Surrogate-model predictions

compound	functional	remark	result
cubic Pd3Sn(111)/cubic ScRh3(111)	ML-estimated r²SCAN+rVV10	-	work of separation per unit area 3.82 J/m2
tetragonal TiSb2(110)/cubic NaCl(110)	ML-estimated r²SCAN+rVV10	this method failed a lab check: work of separation	work of separation per unit area 0.39 J/m2
cubic Na(111)/tetragonal MoO2(001)	ML-estimated r²SCAN+rVV10	-	work of separation per unit area 1.21 J/m2
interface between CuZn(110) and lithiophosphate-type Li3PO4(110)	ML-estimated r²SCAN+rVV10	this method failed a lab check: a work of adhesion's change between two substrates	interface separation energy 0.48 J/m2